Estimates, from a fitted model

# ML-estimated fundamental gap [electronvolts]; ML-estimated bulk modulus K [GPa]; ML-estimated formation enthalpy [eV atom⁻¹]; ML-estimated volume per atom V₀ [Å³]; ML-estimated polycrystalline Young's modulus [GPa]
Pr₄Te₃O₄ = 1.62 74 -2.80 22.3 79
Mg₃Ba₃Ge₃S₃F₁₁ = 3.88 44.7 -2.93 17.29 68
Ba₄Ti₁.₀₂Pt₁.₉₈O₁₀ = 2.14 105 -2.42 14.83 119
CoP₄S₇ = 1.86 24.6 -0.31 20.6 44.6
CdCs₂Cl₂Br₂ = 4.32 16.2 -1.86 35.4 18.7
Cu₅Na₂O₆ = 1.27 58 -1.01 11.67 76
YbP₃S₉ [R-3] = 2.19 16.8 -0.68 25.0 25.0
SmKCs₂Cl₆ = 6.32 17.5 -2.48 35.3 22.8
ZnAg₂GeS₄ = 2.54 62 -0.49 21.4 56
Eu0.9Gd0.1Ge4In2Ir4 = 0.26 144 -0.55 18.72 169
NdCdTeO = 1.99 63 -2.02 22.8 73
In₀.₇Ga₀.₃P = 1.71 73 -0.40 23.8 97
NaO₆YZr₂ = 5.26 145 -3.54 12.85 200
Pb₆Ag₂Sn₄CaSe₁₃ = 0.73 46.2 -0.54 26.8 51
Ca₀.₈₈Eu₀.₀₀₁MgGe₂.₁₁₉O₆ = 5.43 109 -2.57 11.72 155
AgK₃S₂ = 2.51 21.3 -1.10 31.6 23.6